A fitted model's guesses for possibly hypothetical materials (not first-principles results)

formula; symmetry; system; theory; remark; ionisation energy [eV]
NiGaF5; P21/c; (10-4) surface, from the bulk band edges; ML-r2SCAN+U; -; 9.48
sodium aluminate (01-12); #166; from the bulk band edges; ML-r²SCAN; -; 5.50
BaMg2(BO3)2 (001); #2; from the bulk band edges; ML-HSE06; -; 5.84
LiRaB3S6; Cc; (101) surface, from the bulk band edges; ML-r²SCAN; -; 6.22
Ca5PbS6 (11-3); #12; from the bulk band edges; ML-HSE06; -; 5.18
CdSrSnSe4 (031); #40; from the bulk band edges; ML-r2SCAN+rVV10; -; 5.93
rubidium hydride (331); #225; from the bulk band edges; ML-r²SCAN; -; 3.62
Te2H4CuN8O2 (100); #2; from the bulk band edges; ML-r2SCAN+rVV10; -; 5.99
BaCaSiO4 (01-11); #156; from the bulk band edges; ML-HSE06; -; 5.33
Tl2OsO2F4 (131); #12; from the bulk band edges; ML-r²SCAN; -; 6.00
calcium selenide (11-24); #194; from the bulk band edges; ML-r2SCAN+rVV10; -; 4.71
Ca5Sb3H (10-10); #193; from the bulk band edges; ML-r2SCAN+rVV10; -; 4.05
ordered BeTe0.25Se0.75 (0001); #160; from the bulk band edges; ML-r2SCAN+rVV10; -; 5.37
strontium metaborate (10-2); #14; from the bulk band edges; ML-HSE06; -; 7.29
Na2ZnSi2S6 (33-1); #9; from the bulk band edges; ML-r²SCAN; -; 6.37
PrGd3Nb4O16 (01-18); #160; from the bulk band edges; ML-r²SCAN; 4f levels left out; 6.86
Li3FeSi2O7 (10-10); #173; from the bulk band edges; ML-r²SCAN; -; 6.34
Ca3As4O13; P-1; (01-1) surface, from the bulk band edges; ML-r²SCAN; -; 7.75
stannite Ag2ZnSiS4 (112); -; from the bulk band edges; ML-r2SCAN+rVV10; -; 6.06
LuBO3; Pnma; (100) surface, from the bulk band edges; ML-HSE06; -; 7.80
Hg3Sc(CO3)F7; Cmcm; (110) surface, from the bulk band edges; ML-HSE06; -; 8.59
SrPt(PO4)2 (001); #12; from the bulk band edges; ML-HSE06; -; 4.67
La4As2Se3 (0001); #164; from the bulk band edges; ML-r2SCAN+rVV10; -; 6.10
lithium selenide (116); #139; from the bulk band edges; ML-HSE06; -; 5.18
Cs2PdSb2 (150); #63; from the bulk band edges; ML-HSE06; -; 2.87
Ca2SnSe3; Immm; (001) surface, from the bulk band edges; ML-HSE06; -; 4.47
AgFePO4 (010); #61; from the bulk band edges; ML-HSE06; -; 6.03
Cs4InSbH12 (101); #141; from the bulk band edges; ML-HSE06; -; 4.73
BaSr(CO3)2 (0001); #150; from the bulk band edges; ML-r²SCAN; -; 5.15
Ba2DyTaO6 (231); #87; from the bulk band edges; ML-r²SCAN; 4f levels left out; 5.46
Ag2MgO2 (100); #92; from the bulk band edges; ML-r²SCAN; -; 5.11
ZnW2O5 (100); #63; from the bulk band edges; ML-r2SCAN+U; -; 4.59